Machine-learning estimates, not calculations

With ML-r2SCAN+rVV10, we obtain for ZrIr₃(100) on a titanium monoxide (20-1) substrate a work per unit area to separate the interface into two free surfaces of 4.26 J m⁻².

Calculations on neodymium monotelluride (100) on a gold(111) substrate with ML-r2SCAN+rVV10 yield a work per unit area to separate the interface into two free surfaces of 1.63 J m⁻².

Calculations on Pm-3m TiRu(110) on P4/mmm TaRu(101) with ML-r2SCAN+rVV10 yield a work per unit area to separate the interface into two free surfaces of 5.62 J m⁻².

Calculations on hexagonal lanthanum(0001) on a cubic zirconia(110) substrate with ML-r2SCAN+rVV10 (remark: this method failed a lab check: work of separation) yield a work per unit area to separate the interface into two free surfaces of 1.79 J m⁻².

With ML-r2SCAN+rVV10, we obtain for Cu₁₅Si₄(110) on a rubidium auride (110) substrate (remark: this method failed a lab check: work of separation) a work per unit area to separate the interface into two free surfaces of 1.3 J m⁻².

Calculations on aluminum(100) on a rubidium chloride (100) substrate with ML-r2SCAN+rVV10 (remark: this method failed a lab check: work of separation) yield a work per unit area to separate the interface into two free surfaces of 0.23 J m⁻².

With ML-r2SCAN+rVV10, we obtain for BaO₂H₂(001) on a cubic zinc sulfide (111)B substrate a work per unit area to separate the interface into two free surfaces of 1.04 J m⁻².

Calculations on Fd-3m Ge(111) on Fm-3m Rb2Te(111) with ML-r2SCAN+rVV10 yield a work per unit area to separate the interface into two free surfaces of 0.5 J m⁻².

Calculations on lutetium(0001) on a PtCoO₂(01-12) substrate with ML-r2SCAN+rVV10 yield a work per unit area to separate the interface into two free surfaces of 4.43 J m⁻².

Calculations on LaMg₂(111) on an YPt₂(110) substrate with ML-r2SCAN+rVV10 yield a work per unit area to separate the interface into two free surfaces of 3.11 J m⁻².

Calculations on Mn₂Au(110) on an AlInAs₂(100) [zincblende (110)] substrate with ML-r2SCAN+rVV10 (remark: this method failed a lab check: work of separation) yield a work per unit area to separate the interface into two free surfaces of 1.5 J m⁻².

With ML-r2SCAN+rVV10, we obtain for Gd₃BiO₃(20-1) on a strontium tungstate (112) substrate a work per unit area to separate the interface into two free surfaces of 1.27 J m⁻².

Calculations on HfPdSn(100) on a germanium(100) substrate with ML-r2SCAN+rVV10 yield a work per unit area to separate the interface into two free surfaces of 2.13 J m⁻².

Calculations on P6/mmm AlB2(0001) on Pnma CaTiO3(010) with ML-r2SCAN+rVV10 (remark: this method failed a lab check: work of separation) yield a work per unit area to separate the interface into two free surfaces of 1.42 J m⁻².

Calculations on BaMg₂Bi₂(10-11) on a lithium zinc nitride (110) substrate with ML-r2SCAN+rVV10 yield a work per unit area to separate the interface into two free surfaces of 1.09 J m⁻².

Calculations on Pt₂Si₃(0001) on a V₃Sb(100) substrate with ML-r2SCAN+rVV10 yield a work per unit area to separate the interface into two free surfaces of 3.29 J m⁻².

With ML-r2SCAN+rVV10, we obtain for HoTl(111) on a dysprosium(0001) substrate a work per unit area to separate the interface into two free surfaces of 2.13 J m⁻².

With ML-r2SCAN+rVV10, we obtain for P63/mmc Co(10-11) on Pm-3n Nb3Au(110) a work per unit area to separate the interface into two free surfaces of 4.75 J m⁻².

Calculations on silver(001) on a CuAl2-type dinickel boride (112) substrate with ML-r2SCAN+rVV10 (remark: this method has passed no lab check, and failed one on pairs that react) yield a reversible work per unit area to separate the interface into two free surfaces of 2.58 J m⁻².

With ML-r2SCAN+rVV10, we obtain for thallium indium ditelluride (110) on a BaZrN₂(001) substrate a work per unit area to separate the interface into two free surfaces of 0.68 J m⁻².

With ML-r2SCAN+rVV10, we obtain for RbTmS₂(0001) on a praseodymium oxytelluride (101) substrate a work per unit area to separate the interface into two free surfaces of 0.99 J m⁻².

With ML-r2SCAN+rVV10, we obtain for YGe₃(001) on a V₈N(100) substrate a work per unit area to separate the interface into two free surfaces of 3.54 J m⁻².

With ML-r2SCAN+rVV10, we obtain for CuAu₃(111) on a gallium arsenate (0001) substrate (remark: this method failed a lab check: work of separation) a work per unit area to separate the interface into two free surfaces of 1.19 J m⁻².

With ML-r2SCAN+rVV10, we obtain for hexagonal niobium nitride (10-12) on a PdCoO₂(0001) substrate a work per unit area to separate the interface into two free surfaces of 4.77 J m⁻².

With ML-r2SCAN+rVV10, we obtain for Im-3m Cs(110) on R-3m Sr2NI(10-14) (remark: this method failed a lab check: work of separation) a work per unit area to separate the interface into two free surfaces of 0.23 J m⁻².

Calculations on NaInS₂(10-14) on a CsHgF₃(110) substrate with ML-r2SCAN+rVV10 yield a work per unit area to separate the interface into two free surfaces of 0.79 J m⁻².

Calculations on thallium bromide (110) on a zinc aluminate (110) substrate with ML-r2SCAN+rVV10 yield a work per unit area to separate the interface into two free surfaces of 0.66 J m⁻².

Calculations on arsenic triselenide (010) on an aluminum antimonide (110) substrate with ML-r2SCAN+rVV10 yield a work per unit area to separate the interface into two free surfaces of 0.47 J m⁻².

Calculations on Pd₄Se(001) on a rhombohedral alumina(11-23) substrate with ML-r2SCAN+rVV10 (remark: this method failed a lab check: work of separation) yield a work per unit area to separate the interface into two free surfaces of 1.75 J m⁻².

Calculations on YNi₂(110) on a TaRuSb(110) substrate with ML-r2SCAN+rVV10 (remark: this method failed a lab check: work of separation) yield a work per unit area to separate the interface into two free surfaces of 3.45 J m⁻².

Calculations on YNiSb(110) on a copper gallium sulfide (110) substrate with ML-r2SCAN+rVV10 yield a work per unit area to separate the interface into two free surfaces of 1.47 J m⁻².

Calculations on Ti₅Si₄(001) on a ScAuSn(100) substrate with ML-r2SCAN+rVV10 (remark: this method failed a lab check: work of separation) yield a work per unit area to separate the interface into two free surfaces of 2.79 J m⁻².